Estimates, from a fitted model

# ML-estimated C12 [GPa]; ML-estimated heat of formation [eV per atom]; ML-estimated volume modulus [gigapascals]; ML-estimated Youngs modulus [GPa]
CeSi₆ = 51, -0.26, 100, 138
Cs2Ba2SbF11 = 20.1, -3.32, 29, 34.4
Cu₃Al₂(SiO₄)₃ = 108, -2.55, 160, 231
Rb₂NaBiCl₆ = 12.2, -1.73, 19, 25.2
Pt₀.₈₂Au₀.₁₈ = 232, 0.05, 260, 167
Na3GaH6 = 11.8, -0.18, 19, 31.7
Ag₂BiBr₅ = 19.1, -0.62, 21, 18.9
Ce₀.₈₂Nd₀.₁₈O₁.₉₂₅ = 110, -3.79, 190, 210
NbSb₂S₄ = 21.6, -0.60, 35, 48.2
CsK₃NaCeCl₈ = 9.9, -2.39, 20, 24.8
B₂Rh = 200, -0.26, 260, 302
YCo₂Pt₂C = 148, -0.51, 200, 188
Al1.81Ga1.19Ni2 = 95, -0.55, 130, 205
MgSb = 28.8, -0.37, 42, 58
H₁.₆F₀.₄ = 2.03, -0.47, 3.1, 6.3
GeIF (P4/nmm) = 14.1, -1.18, 21, 27.3